Estimates for ideal, clean interfaces

crystal, functional, remark, work of separation [J/m^2]
I-42d AgGaTe2(101) on Fm-3m Ar(111), ML-predicted r2SCAN+rVV10, -, 0.14
Na (110) [Im-3m] grown on PbS (100) [Fm-3m], ML-predicted r2SCAN+rVV10, this method failed a lab check: work of separation, 0.58
Pm-3m NiAl(110) on Pm-3m ThTe(110), ML-predicted r2SCAN+rVV10, -, 2.13
FeAs2 (101) [Pnnm] grown on SrSnO3 (010) [Pnma], ML-predicted r2SCAN+rVV10, -, 1.98
Bi (0001) deposited on LaGaO3 (010), ML-predicted r2SCAN+rVV10, this method failed a lab check: a work of adhesion's change between two substrates, 1
Nb3Ge (111) [Pm-3n] grown on CdSe (10-10) [P63mc], ML-predicted r2SCAN+rVV10, this method failed a lab check: work of separation, 1.73
P6322 BaAl2O4(0001) on F-43m BN(111)B, ML-predicted r2SCAN+rVV10, -, 3.59
Zr (10-11) [P63/mmc] grown on TiH2 (112) [I4/mmm], ML-predicted r2SCAN+rVV10, -, 2.75